About these data: all values are estimated by a machine-learned model of the named method and are neither calculated nor measured. Some random noise has been added.

For a film of Cu(001) on rutile-structured MgF2(110) with Cr at a dose of 7.6e14 cm^-2 at the interface (remark: this method failed a lab check: a work of adhesion's change between two substrates), the work of separation (relaxed, with the impurity staying on whichever surface gives the lower energy) expected from estimated r2SCAN+rVV10 is 1.0 J m⁻².
Question: For the Pb(111)/Zr-ended 211 MAX-structured Zr2SnC(0001) boundary decorated with an amount of H equivalent to 1.14 ML (remark: not checked against measurements), what is the interfacial work of separation (both surfaces relaxed, impurity retained by the one that binds it more strongly) in estimated DFT-r2SCAN? Answer: 0.2 J m⁻².
The short answer is that the estimated r2SCAN+rVV10 relaxed work of separation (impurity left on the energetically preferred surface) for the Au(001)/O-ended delafossite-structured PtCoO2(0001) stack with C at an areal density of 13.4 nm^-2 between the layers (remark: this method has passed no lab check, and failed one on pairs that react) is 1.3 J m⁻².
For a system consisting of an overlayer of Rh(111) on β-NaFeO2-structured LiGaO2(010) with 1/2 ML of Cl at the buried interface (remark: this method failed a lab check: a work of adhesion's change between two substrates), the estimated r2SCAN+rVV10 work of separation after relaxation is 0.4 J m⁻².
For a system consisting of Co-ended FeSi-structured CoSi(111) coated with Sn(100), with Cl at a dose of 1.4e15 cm^-2 at the boundary (remark: this method has passed no lab check, and failed one on pairs that react), the estimated r2SCAN+rVV10 work of separation (relaxed, with the impurity staying on whichever surface gives the lower energy) is 1.2 J m⁻².
For the CoAl(110)/rock salt-structured MgO(001) stack with N at a coverage of 2/3 ML between the layers (remark: this method failed a lab check: a work of adhesion's change between two substrates), the relaxed separation work (lower of the values for leaving the impurity on the film or on the substrate) at the estimated r2SCAN+rVV10 level of theory is about 1.9 J m⁻².
Applied to Rh(111) bonded to SiO2(111) (α-cristobalite type) with an amount of N equivalent to 0.65 ML in between (remark: this method failed a lab check: a work of adhesion's change between two substrates), estimated r2SCAN+rVV10 gives the relaxed separation work as about 0.7 J m⁻².
When the Hf(0001)-on-Hf-ended aluminium diboride-structured HfB2(0001) interface carrying 6.7 atoms/nm² of Si (remark: not checked against measurements) is treated with estimated DFT-r2SCAN, the work of separation (relaxed separated slabs minus the joined interface, per unit area, with the impurity on its preferred side) is about 4.0 J m⁻².
We report the estimated DFT-r2SCAN work of separation after relaxation for a layer of W(110) on a substrate of niobium monoxide-structured NbO(110) with 0.57 ML of B sandwiched between them (remark: not checked against measurements) as 3.7 J m⁻².
